Surrogate-model predictions

| Compound | Functional | Remark | Work of separation [J/m2] |
|---|---|---|---|
| I-42d AgInS2(101) on Fm-3m Xe(110) | surrogate r2SCAN+rVV10 | - | 0.18 |
| film of tetragonal Ta4N5(001) on hexagonal Pd2Ge(10-10) | surrogate r2SCAN+rVV10 | - | 2.32 |
| film of rhombohedral trinickel diselenide (10-11) on tetragonal Nb21S8(110) | surrogate r2SCAN+rVV10 | - | 3.2 |
| film of orthorhombic dicobalt silicide (100) on cubic Ta3Al2C(100) | surrogate r2SCAN+rVV10 | - | 5.91 |
| film of trigonal V6C5(0001) on cubic HoTl(111) | surrogate r2SCAN+rVV10 | - | 3.52 |
| Fd-3m Ti2C(100) on P4/nmm BaHCl(001) | surrogate r2SCAN+rVV10 | this method failed a lab check: work of separation | 0.62 |
| film of hexagonal SrPd5(10-10) on kagome CoSn(10-10) | surrogate r2SCAN+rVV10 | - | 3.58 |
| P4/mmm NbIr(101) on P4/mbm Nb3Si2(110) | surrogate r2SCAN+rVV10 | - | 4.58 |
| lead(111) on top of tellurium dioxide (101) (paratellurite structure) | surrogate r2SCAN+rVV10 | this method failed a lab check: a work of adhesion's change between two substrates | 0.36 |
| film of tetragonal copper dialuminide (110) on fcc gold(100) | surrogate r2SCAN+rVV10 | - | 2.95 |
| iridium(001) on top of nickel disilicide (111) (fluorite structure) | surrogate r2SCAN+rVV10 | this method has passed no lab check, and failed one on pairs that react | 4.66 |
| film of orthorhombic antimony selenide (100) on orthorhombic strontium pyroniobate (010) | surrogate r2SCAN+rVV10 | - | 0.26 |
| film of orthorhombic zirconium digermanide (010) on hexagonal magnesium(0001) | surrogate r2SCAN+rVV10 | - | 2.15 |
| film of tetragonal pentamolybdenum trisilicide (100) on cubic holmium monotelluride (100) | surrogate r2SCAN+rVV10 | - | 2.22 |
| P-421m BaSe3(100) on Pm-3m K3OI(110) | surrogate r2SCAN+rVV10 | - | 0.39 |
| R-3m La2GeI2(0001) on Fm-3m CeO2(111) | surrogate r2SCAN+rVV10 | - | 0.25 |
| film of cubic YMg(110) on orthorhombic cobalt monoboride (210) | surrogate r2SCAN+rVV10 | - | 3.41 |
| I4/mcm Mo2B(001) on Cmc21 Bi2SiO5(110) | surrogate r2SCAN+rVV10 | this method failed a lab check: work of separation | 2.31 |
| film of tetragonal TiGa3(112) on cubic hafnium nitride (100) | surrogate r2SCAN+rVV10 | - | 2.14 |
| P6/mmm FeSn(10-10) on Pm-3m LaPd3(111) | surrogate r2SCAN+rVV10 | - | 2.18 |
| P63/mmc BaAgP(10-10) on F-43m ZnTe(100) | surrogate r2SCAN+rVV10 | - | 0.98 |
| CuAu(101) on NiGe(210) (MnP structure) | surrogate r2SCAN+rVV10 | this method has passed no lab check, and failed one on pairs that react | 2.21 |
| P63/mmc Ti3Al(10-10) on P-3m1 TiS2(0001) | surrogate r2SCAN+rVV10 | this method failed a lab check: work of separation | 3.02 |
| film of tetragonal pentatungsten trisilicide (100) on tetragonal tantalum arsenide (103) | surrogate r2SCAN+rVV10 | - | 2.31 |